Compound  Symmetry  Method  States at Fermi level [per eV per atom]
TiVGaC  P-6m2, no. 187  ML-r²SCAN  0.42
YPt2AlGe  P4/nmm, no. 129  ML-r²SCAN  0.56